# Output of a DFT surrogate

ML-r2SCAN+rVV10 shifted to the HSE06 gap predicts that In2SnS3 (P2_1/m, no. 11) has a photon energy hν at the 10 per micron onset of direct absorption of 2.08 eV.
ML-r2SCAN+U shifted to the HSE06 gap predicts that PbCoAs2O7 (P2_1/c, no. 14) has a photon energy hν at the 10 per micron onset of direct absorption of 5.34 eV.